# Output of a DFT surrogate for known or invented materials

SrZr0.75Ti0.25O3/Ba0.5Pb0.5HfO3 on LaAl0.25Sc0.75O3(001) | an ML model of a dielectric-dependent hybrid+SOC (remark: this method failed a lab check) | valence band offset E<sub>v</sub>(SrZr<sub>0.75</sub>Ti<sub>0.25</sub>O<sub>3</sub>) − E<sub>v</sub>(Ba<sub>0.5</sub>Pb<sub>0.5</sub>HfO<sub>3</sub>): -0.77 eV